ML estimates for real and hypothetical materials (not first-principles results):

At the ML-r2SCAN meta-GGA level, monoclinic CoFe₂Al₄ (space group P2/m) shows a modulus of hydrostatic compression of 128 GPa.

At the ML-r²SCAN+rVV10 level, non-crystalline Hf₀.₈₄Al₀.₀₉Y₀.₀₇O₁.₉₂ (remark: a learned potential made the glass) shows a mean bond distance of 2.10 Å.